Machine-learning estimates, not calculations

| compound | method | remark | result |
|---|---|---|---|
| Pm-3m Po(100) on P63/mmc BN(0001) | surrogate r²SCAN+rVV10 | this method failed a lab check: work of separation | work of interfacial separation 0.42 J m⁻² |
| Pm-3m LaPb3(100) on P42/mnm MoO2(100) | surrogate r²SCAN+rVV10 | - | work of interfacial separation 1.82 J m⁻² |
| Ca₂Si (100) covered by SrHBr (001) | surrogate r²SCAN+rVV10 | - | work of interfacial separation 0.31 J m⁻² |
| Ru₇B₃ (101̄0) covered by TmIn₃ (100) | surrogate r²SCAN+rVV10 | - | work of interfacial separation 3.58 J m⁻² |
| LiTaO₃ (112̄0) covered by CoSn₂ (101) | surrogate r²SCAN+rVV10 | this method failed a lab check: work of separation | work of interfacial separation 0.64 J m⁻² |
| CdAs₂ (110) covered by La₂Pd₂O₅ (110) | surrogate r²SCAN+rVV10 | - | work of interfacial separation 1.06 J m⁻² |
| PdSe₂ (001) covered by Mo₂GaC (0001) | surrogate r²SCAN+rVV10 | this method failed a lab check: work of separation | work of interfacial separation 3.08 J m⁻² |
| Ni(001) on TiSi(110) (FeB structure) | surrogate r²SCAN+rVV10 | this method has passed no lab check, and failed one on pairs that react | work of separation (WoS) 4.45 J m⁻² |
| I4/mmm In(101) on P63/mmc C(0001) | surrogate r²SCAN+rVV10 | - | work of interfacial separation 0.3 J m⁻² |
| TeO₃ (011̄2) covered by ZrSiSe (001) | surrogate r²SCAN+rVV10 | this method failed a lab check: work of separation | work of interfacial separation 1.12 J m⁻² |
| SrSb₂O₆ (101̄2) covered by Ta₃N₅ (110) | surrogate r²SCAN+rVV10 | - | work of interfacial separation 1.6 J m⁻² |
| TiAl₃ (112) covered by Pd₄S (100) | surrogate r²SCAN+rVV10 | - | work of interfacial separation 4.45 J m⁻² |